ML-r2SCAN+rVV10 with HSE06 band edges predicts that R-3m RbPrSe2(0001) on Fm-3m CdO(100) (remark: 4f levels left out) has a band offset CBM(film) − CBM(substrate) of 2.97 eV.

ML-r2SCAN meta-GGA gives the Zr-Pt-Sn compound Zr6PtSn2 in No. 189 a characteristic Debye temperature Θ of 312 K.